Within ML-r2SCAN+U+rVV10, the (10-5) surface of Cu(IO3)2 [P21] is found to have a surface formation energy of 0.58 J/m².